Machine-learned estimates follow: all values approximate what the named method would give, and none is a calculation or measurement. Some random noise has been added.

With the surrogate r2SCAN functional, the minimum segregation energy (interface minus semiconductor interior, at the most favourable site) for a substitutional Al atom at the interface between Zr5Si3 (Mn5Si3 type) and Si(111) (remark: an idealized interface) works out to about -0.81 eV.
The short answer is that the surrogate r2SCAN best-site segregation energy for Se on a host lattice site at the interface of Si(111) with an overlayer of TaRu (remark: an idealized interface) is -1.87 eV.
For the amorphous Ti0.8Si0.2O2/SiGe(001) interface with substitutional Sb (remark: an idealized interface; a learned potential made the glass), the segregation energy (energy change on moving the dopant from inside the semiconductor to its most stable interface site) expected from surrogate r2SCAN is -0.3 eV.
Result for Be at a site normally held by Ge at the interface of amorphous La0.6Al0.4O1.5 on Ge(001) (remark: an idealized interface; a learned potential made the glass), surrogate r2SCAN level, interface segregation energy: -1.62 eV.
